Estimates for ideal, clean interfaces

surrogate r2SCAN+rVV10 gives Fm-3m ZrN(100) on Pnma SrZnO2(101) (remark: this method failed a lab check: work of separation) a W$_{sep}$ of 2.01 J/m2.

surrogate r2SCAN+rVV10 predicts that P$\bar{6}$m2 WN (0001) on an Im$\bar{3}$m W (111) substrate has a W$_{sep}$ of 6.52 J/m2.

surrogate r2SCAN+rVV10 predicts that Pm-3m HfIr3(110) on F-43m ZnSe(100) (remark: this method failed a lab check: work of separation) has a W$_{sep}$ of 2.18 J/m2.

surrogate r2SCAN+rVV10 predicts that Fm-3m InTe(110) on Pnma PtSi(100) has a W$_{sep}$ of 1.41 J/m2.

surrogate r2SCAN+rVV10 predicts that Pm$\bar{3}$m TiRu (100) on a Fddd InOF (011) substrate (remark: this method failed a lab check: work of separation) has a W$_{sep}$ of 3.64 J/m2.

surrogate r2SCAN+rVV10 gives P2$_1$/c MoO$_2$ (010) on a Pm$\bar{3}$m SrTiO$_3$ (100) substrate (remark: this method failed a lab check: work of separation) a W$_{sep}$ of 1.17 J/m2.

surrogate r2SCAN+rVV10 gives Pm$\bar{3}$n V$_3$Sb (111) on a R$\bar{3}$m Sr$_2$NI (0001) substrate (remark: this method failed a lab check: work of separation) a W$_{sep}$ of 0.58 J/m2.

surrogate r2SCAN+rVV10 gives R$\bar{3}$m Bi (0001) on an Immm Sr$_2$PdO$_3$ (001) substrate (remark: this method failed a lab check: work of separation) a W$_{sep}$ of 0.39 J/m2.

surrogate r2SCAN+rVV10 predicts that I4/mmm TiAl$_3$ (112) on a P4$_2$/mnm MoO$_2$ (101) substrate has a W$_{sep}$ of 2.88 J/m2.

surrogate r2SCAN+rVV10 predicts that C2/c Cu$_6$Sn$_5$ (110) on an Im$\bar{3}$m V (100) substrate has a W$_{sep}$ of 3.44 J/m2.

surrogate r2SCAN+rVV10 predicts that Pt3Sn(111) on NbB(111) (CrB structure) (remark: this method has passed no lab check, and failed one on pairs that react) has a W$_{sep}$ of 3.91 J/m2.

surrogate r2SCAN+rVV10 predicts that P6$_3$/mmc MnSb (10$\bar{1}$0) on a P$\bar{6}$2m Pt$_2$Ge (10$\bar{1}$1) substrate has a W$_{sep}$ of 2.26 J/m2.

surrogate r2SCAN+rVV10 predicts that Im-3m Li(100) on Fm-3m BaS(100) (remark: this method failed a lab check: work of separation) has a W$_{sep}$ of 0.55 J/m2.

surrogate r2SCAN+rVV10 gives P4$_2$/mnm CoGa$_3$ (001) on a Pm$\bar{3}$m NdZn (111) substrate a W$_{sep}$ of 2.75 J/m2.

surrogate r2SCAN+rVV10 gives I4/mmm Y$_2$BiO$_2$ (103) on a Pm$\bar{3}$m LaCd (100) substrate a W$_{sep}$ of 1.62 J/m2.

surrogate r2SCAN+rVV10 predicts that Pm-3m YB6(111) on Im-3m Na(110) has a W$_{sep}$ of 0.84 J/m2.

surrogate r2SCAN+rVV10 predicts that Fd$\bar{3}$m HfW$_2$ (100) on a R$\bar{3}$ ZnTiO$_3$ (10$\bar{1}$4) substrate (remark: this method failed a lab check: work of separation) has a W$_{sep}$ of 2.84 J/m2.

surrogate r2SCAN+rVV10 predicts that Pnma SrZrO$_3$ (001) on a R$\bar{3}$ Ba$_2$BiSbO$_6$ (11$\bar{2}$0) substrate has a W$_{sep}$ of 2.28 J/m2.

surrogate r2SCAN+rVV10 gives Fd$\bar{3}$m LaMg$_2$ (110) on a R$\bar{3}$m RbHoO$_2$ (0001) substrate (remark: this method failed a lab check: work of separation) a W$_{sep}$ of 0.25 J/m2.

surrogate r2SCAN+rVV10 predicts that V(110) on ReB2(11−20) (rhenium diboride structure) (remark: this method has passed no lab check, and failed one on pairs that react) has a W$_{sep}$ of 6.09 J/m2.

surrogate r2SCAN+rVV10 predicts that Fm-3m LaN(100) on Pnnm Bi2O2S(011) has a W$_{sep}$ of 1.11 J/m2.

surrogate r2SCAN+rVV10 gives the interface between Fe (110) and Pd$_2$Si (11$\bar{2}$1) (remark: this method has passed no lab check, and failed one on pairs that react) a W$_{sep}$ of 3.89 J/m2.

surrogate r2SCAN+rVV10 gives the interface between Ir (111) and C-terminated Ti$_3$AlC (001) (remark: this method has passed no lab check, and failed one on pairs that react) a W$_{sep}$ of 4.6 J/m2.

surrogate r2SCAN+rVV10 predicts that Pm$\bar{3}$m ZrRh$_3$ (110) on a Cmcm SrSn (111) substrate has a W$_{sep}$ of 2.9 J/m2.